Properties predicted by machine learning (not simulated directly):

BaIn4O7 (C2/c, monoclinic), (31-1) face by ML-DFT (r2SCAN) -> ionization energy 5.83 eV
Ag3YF6 (P-31c) by ML-DFT (r2SCAN) -> electronic permittivity by r2SCAN 2.80
ScOF (R-3m) by ML-DFT (r2SCAN) -> mean electron mass 3.0 m_e
Sr2PdAg3 (Pmm2), (010) surface by ML-DFT (r2SCAN) -> surface energy 0.74 J/m2
a-Pt0.8Sc0.2O1.9 in contact with silicon by ML-r²SCAN with hybrid band edges (remark: a learned potential made the glass; this method failed a lab check) -> electron barrier 0.80 eV
α-Ga2O3 (0001) covered by HfPd3 by ML-DFT (r2SCAN) -> interface energy 0.18 J/m²
Ge3Te8O23 (Cmcm) by ML-DFT (r2SCAN) -> electronic permittivity 4.14
Sr2CuF6 (I4/mmm, tetragonal) by ML-hybrid DFT (HSE06) -> estimated band gap 3.66 eV
β-Al0.5In0.5GaO3/β-Al1.5Ga0.5O3, strained to β-Al0.25In0.25Ga1.5O3 (−201) by an ML model of a dielectric-dependent hybrid with spin–orbit coupling (remark: this method failed a lab check) -> hole barrier from the first layer into the second 0.70 eV
Cs2Hg6Ge3Se12 (Cm, monoclinic) by ML-r²SCAN+rVV10 -> shear modulus 10.3 GPa
monolayer InSe on Td-MoTe2 by ML-r²SCAN+rVV10 -> unrelaxed work of separation 0.23 J/m²
AlBaN2 (P4/mmm, tetragonal), vacancy-mediated N self-diffusion, path: the easiest by ML-r²SCAN on a learned potential's paths -> migration barrier 1.17 eV